# Learned estimates of DFT results for known or invented materials (not simulated directly)

an ML model of a dielectric-dependent hybrid + spin-orbit coupling run on β-(In0.25Ga0.75)2O3/β-Ga2O3 heterojunction (substrate: β-Ga2O3(001)) (remark: this method failed a lab check) finished: Ev(first layer) - Ev(second layer) = 0.1 eV
an ML model of a dielectric-dependent hybrid + spin-orbit coupling run on K0.5Na0.5Ta0.5Sb0.5O3/Sr0.5Pb0.5TiO3 heterojunction (substrate: Sr0.5Pb0.5HfO3(001)) (remark: this method failed a lab check) finished: Ev(first layer) - Ev(second layer) = -1.2 eV
an ML model of a dielectric-dependent hybrid + spin-orbit coupling run on Ba0.5Pb0.5Ti0.5Ge0.5O3/Ba0.5Pb0.5SnO3 heterojunction (substrate: LaScO3(001)) (remark: this method failed a lab check) finished: Ev(first layer) - Ev(second layer) = 0.6 eV
an ML model of a dielectric-dependent hybrid + spin-orbit coupling run on Ba0.5Sr0.5TiO3/CaHfO3 on Ba0.5Pb0.5TiO3(001) (remark: this method failed a lab check) finished: Ev(first layer) - Ev(second layer) = 0.8 eV
an ML model of a dielectric-dependent hybrid + spin-orbit coupling run on NaTa0.25Sb0.75O3/LaAlO3 heterojunction (substrate: AgNbO3(001)) (remark: this method failed a lab check) finished: Ev(first layer) - Ev(second layer) = -0.7 eV
an ML model of a dielectric-dependent hybrid + spin-orbit coupling run on PbZrO3/LaAl0.25Sc0.75O3 on SrTiO3(001) (remark: this method failed a lab check) finished: Ev(first layer) - Ev(second layer) = 0.9 eV
an ML model of a dielectric-dependent hybrid + spin-orbit coupling run on LaGa0.25Sc0.75O3/BiScO3 on GdScO3(001) (remark: this method failed a lab check) finished: Ev(first layer) - Ev(second layer) = -0.9 eV
an ML model of a dielectric-dependent hybrid + spin-orbit coupling run on PbZrO3/Sr0.5Pb0.5Hf0.75Sn0.25O3 on SrZrO3(001) (remark: this method failed a lab check) finished: Ev(first layer) - Ev(second layer) = 0.2 eV
an ML model of a dielectric-dependent hybrid + spin-orbit coupling run on AgNbO3/Na0.5Ag0.5TaO3 on Ba0.5Pb0.5TiO3(001) (remark: this method failed a lab check) finished: Ev(first layer) - Ev(second layer) = 0.4 eV
an ML model of a dielectric-dependent hybrid + spin-orbit coupling run on BaHf0.5Ti0.5O3/SrSnO3 heterojunction (substrate: BaSnO3(001)) (remark: this method failed a lab check) finished: Ev(first layer) - Ev(second layer) = 0.5 eV
an ML model of a dielectric-dependent hybrid + spin-orbit coupling run on CaHfO3/YScO3 heterojunction (substrate: SrZr0.5Ti0.5O3(001)) (remark: this method failed a lab check) finished: Ev(first layer) - Ev(second layer) = -0.6 eV
an ML model of a dielectric-dependent hybrid + spin-orbit coupling run on SrSn0.5Ti0.5O3/PbTiO3 heterojunction (substrate: La0.5Y0.5AlO3(001)) (remark: this method failed a lab check) finished: Ev(first layer) - Ev(second layer) = -1.7 eV
an ML model of a dielectric-dependent hybrid + spin-orbit coupling run on Sr0.5Ca0.5Zr0.5Ti0.5O3/LaAlO3 on BiScO3(001) (remark: this method failed a lab check) finished: Ev(first layer) - Ev(second layer) = -0.3 eV
an ML model of a dielectric-dependent hybrid + spin-orbit coupling run on K0.5Ag0.5SbO3/AgNbO3 on SrTiO3(001) (remark: this method failed a lab check) finished: Ev(first layer) - Ev(second layer) = -0.4 eV
an ML model of a dielectric-dependent hybrid + spin-orbit coupling run on β-Al0.75In0.5Ga0.75O3/β-Al0.25Ga1.75O3 on β-Al1.5In0.5O3(001) (remark: this method failed a lab check) finished: Ev(first layer) - Ev(second layer) = 0.1 eV
an ML model of a dielectric-dependent hybrid + spin-orbit coupling run on SrSnO3/LaAl0.5Sc0.5O3 on KNbO3(001) (remark: this method failed a lab check) finished: Ev(first layer) - Ev(second layer) = -0.7 eV
an ML model of a dielectric-dependent hybrid + spin-orbit coupling run on β-Al0.25In0.5Ga1.25O3/β-(Al0.125Ga0.875)2O3 heterojunction (substrate: β-In0.25Ga1.75O3(001)) (remark: this method failed a lab check) finished: Ev(first layer) - Ev(second layer) = 0.1 eV
an ML model of a dielectric-dependent hybrid + spin-orbit coupling run on β-Ga2O3/β-(Al0.75Ga0.25)2O3 heterojunction (substrate: β-Ga2O3(010)) (remark: this method failed a lab check) finished: Ev(first layer) - Ev(second layer) = 0.1 eV
an ML model of a dielectric-dependent hybrid + spin-orbit coupling run on LaScO3/BaTiO3 heterojunction (substrate: PrScO3(001)) (remark: this method failed a lab check) finished: Ev(first layer) - Ev(second layer) = -0.3 eV
an ML model of a dielectric-dependent hybrid + spin-orbit coupling run on NaTaO3/CaSnO3 heterojunction (substrate: LaInO3(001)) (remark: this method failed a lab check) finished: Ev(first layer) - Ev(second layer) = 0.6 eV
an ML model of a dielectric-dependent hybrid + spin-orbit coupling run on β-(Al0.75Ga0.25)2O3/β-Ga2O3 heterojunction (substrate: β-Al1.25In0.25Ga0.5O3(001)) (remark: this method failed a lab check) finished: Ev(first layer) - Ev(second layer) = -0.3 eV
an ML model of a dielectric-dependent hybrid + spin-orbit coupling run on β-Al0.25In0.25Ga1.5O3/β-AlIn0.25Ga0.75O3 heterojunction (substrate: β-AlGaO3(−201)) (remark: this method failed a lab check) finished: Ev(first layer) - Ev(second layer) = 0.2 eV
an ML model of a dielectric-dependent hybrid + spin-orbit coupling run on LaScO3/La0.5Y0.5ScO3 heterojunction (substrate: Ba0.5Sr0.5ZrO3(001)) (remark: this method failed a lab check) finished: Ev(first layer) - Ev(second layer) = 0.0 eV
an ML model of a dielectric-dependent hybrid + spin-orbit coupling run on NaSbO3/BiAl0.25Sc0.75O3 heterojunction (substrate: SrTiO3(001)) (remark: this method failed a lab check) finished: Ev(first layer) - Ev(second layer) = -1.7 eV
an ML model of a dielectric-dependent hybrid + spin-orbit coupling run on PbTiO3/LaGa0.5Sc0.5O3 heterojunction (substrate: Sr0.5Pb0.5TiO3(001)) (remark: this method failed a lab check) finished: Ev(first layer) - Ev(second layer) = 1.2 eV
an ML model of a dielectric-dependent hybrid + spin-orbit coupling run on LaAl0.5Sc0.5O3/NaNb0.25Sb0.75O3 on SrTiO3(001) (remark: this method failed a lab check) finished: Ev(first layer) - Ev(second layer) = 0.5 eV
an ML model of a dielectric-dependent hybrid + spin-orbit coupling run on PbTiO3/PbSn0.75Ti0.25O3 heterojunction (substrate: SrSnO3(001)) (remark: this method failed a lab check) finished: Ev(first layer) - Ev(second layer) = 0.4 eV
an ML model of a dielectric-dependent hybrid + spin-orbit coupling run on β-(In0.25Ga0.75)2O3/β-Al0.5In0.25Ga1.25O3 heterojunction (substrate: β-In0.25Ga1.75O3(010)) (remark: this method failed a lab check) finished: Ev(first layer) - Ev(second layer) = -0.1 eV
an ML model of a dielectric-dependent hybrid + spin-orbit coupling run on β-AlIn0.5Ga0.5O3/β-(Al0.25Ga0.75)2O3 heterojunction (substrate: β-Al1.25Ga0.75O3(010)) (remark: this method failed a lab check) finished: Ev(first layer) - Ev(second layer) = 0.0 eV
an ML model of a dielectric-dependent hybrid + spin-orbit coupling run on β-(In0.125Ga0.875)2O3/β-AlIn0.25Ga0.75O3 heterojunction (substrate: β-Al0.75Ga1.25O3(001)) (remark: this method failed a lab check) finished: Ev(first layer) - Ev(second layer) = 0.2 eV
an ML model of a dielectric-dependent hybrid + spin-orbit coupling run on Ba0.5Sr0.5Hf0.25Sn0.75O3/LaAl0.5In0.5O3 on GdScO3(001) (remark: this method failed a lab check) finished: Ev(first layer) - Ev(second layer) = -0.5 eV
an ML model of a dielectric-dependent hybrid + spin-orbit coupling run on PbSn0.5Ti0.5O3/KTa0.5Nb0.5O3 heterojunction (substrate: LaAl0.5Y0.5O3(001)) (remark: this method failed a lab check) finished: Ev(first layer) - Ev(second layer) = 0.7 eV